Estimated by a model fitted to DFT

β-Co (111)/HfIr3 (100) interface
functional: estimated r2SCAN+rVV10
work of separation W_sep: 4.83 J/m^2

AlP (111)B/Bi2Te3 (0001) interface
functional: estimated r2SCAN+rVV10
work of separation W_sep: 0.25 J/m^2

Cd (10-10)/hexagonal CdS (10-10) interface
functional: estimated r2SCAN+rVV10
remark: this method failed a lab check: work of separation
work of separation W_sep: 0.63 J/m^2

Au (111)/LaPd3 (111) interface
functional: estimated r2SCAN+rVV10
work of separation W_sep: 2.76 J/m^2

trigonal Pr2O3 (0001)/CaMg2N2 (0001) interface
functional: estimated r2SCAN+rVV10
work of separation W_sep: 1.13 J/m^2

TaP (101)/ZrAl3 (001) interface
functional: estimated r2SCAN+rVV10
work of separation W_sep: 2.81 J/m^2

P-6m2 LiPd(0001) on Pm-3n Nb3Sn(111)
functional: estimated r2SCAN+rVV10
work of separation W_sep: 3.59 J/m^2

TiAlN2 (001) [rock salt (100)]/LaBr3 (10-10) interface
functional: estimated r2SCAN+rVV10
remark: this method failed a lab check: work of separation
work of separation W_sep: 0.68 J/m^2

V (110)/HfSiO4 (100) interface
functional: estimated r2SCAN+rVV10
remark: this method failed a lab check: work of separation
work of separation W_sep: 1.73 J/m^2

CoB (001)/TiSi2 (111) (Fddd) interface
functional: estimated r2SCAN+rVV10
work of separation W_sep: 3.74 J/m^2

TiSb2 (112)/trigonal SiO2 (10-10) interface
functional: estimated r2SCAN+rVV10
remark: this method failed a lab check: work of separation
work of separation W_sep: 2.25 J/m^2

Bi (0001)/B-ended Mo2B (001) (CuAl2 type) interface
functional: estimated r2SCAN+rVV10
remark: this method has passed no lab check, and failed one on pairs that react
work of separation W_sep: 1.12 J/m^2

TaB2 (10-12)/NbB (010) interface
functional: estimated r2SCAN+rVV10
work of separation W_sep: 5.77 J/m^2

Pnma PdSi(101) on P213 RhSi(100)
functional: estimated r2SCAN+rVV10
work of separation W_sep: 2.34 J/m^2

Rh(111) on TaN-ended Ta2N(−12−11) (ε-Fe2N structure)
functional: estimated r2SCAN+rVV10
remark: this method has passed no lab check, and failed one on pairs that react
work of separation W_sep: 5.18 J/m^2

Fm-3m Ir(111) on P4/mmm FePt(100)
functional: estimated r2SCAN+rVV10
work of separation W_sep: 4.87 J/m^2

PtIn2 (110)/Ni (111) interface
functional: estimated r2SCAN+rVV10
work of separation W_sep: 2.98 J/m^2

Mo3Si (110)/Rb2Te (110) interface
functional: estimated r2SCAN+rVV10
remark: this method failed a lab check: work of separation
work of separation W_sep: 1.04 J/m^2

Nb (110)/SrSn (001) interface
functional: estimated r2SCAN+rVV10
work of separation W_sep: 1.84 J/m^2

Nb3Ge (110)/tetragonal MoO2 (001) interface
functional: estimated r2SCAN+rVV10
work of separation W_sep: 3.62 J/m^2

BaZnOS (010)/InAs (100) interface
functional: estimated r2SCAN+rVV10
work of separation W_sep: 0.54 J/m^2

BaAg5 (11-21)/NiB (110) interface
functional: estimated r2SCAN+rVV10
work of separation W_sep: 2.17 J/m^2

hexagonal Si3N4 (10-10)/BaSe3 (101) interface
functional: estimated r2SCAN+rVV10
work of separation W_sep: 1.45 J/m^2

AlTi4N3 (0001)/YI3 (0001) interface
functional: estimated r2SCAN+rVV10
remark: this method failed a lab check: work of separation
work of separation W_sep: 0.74 J/m^2

Pm-3n Mo3Ge(100) on Fm-3m Li2Se(111)
functional: estimated r2SCAN+rVV10
remark: this method failed a lab check: work of separation
work of separation W_sep: 1.04 J/m^2

La2O2S (0001)/Rb2PtS2 (011) interface
functional: estimated r2SCAN+rVV10
work of separation W_sep: 0.42 J/m^2

R-3m SmSI(0001) on R-3m TlBiTe2(01-12)
functional: estimated r2SCAN+rVV10
work of separation W_sep: 0.25 J/m^2

Hf2Si (101)/RbSmO2 (10-14) interface
functional: estimated r2SCAN+rVV10
remark: this method failed a lab check: work of separation
work of separation W_sep: 1.34 J/m^2

Cd (0001)/W2C (111) interface
functional: estimated r2SCAN+rVV10
work of separation W_sep: 2.53 J/m^2

ZrRh3 (100)/Ni3Si (100) interface
functional: estimated r2SCAN+rVV10
work of separation W_sep: 4.87 J/m^2

Ir (111)/Ag2BaSnS4 (100) interface
functional: estimated r2SCAN+rVV10
remark: this method failed a lab check: work of separation
work of separation W_sep: 1.97 J/m^2

WC (10-11)/GeS (100) interface
functional: estimated r2SCAN+rVV10
remark: this method failed a lab check: work of separation
work of separation W_sep: 2.15 J/m^2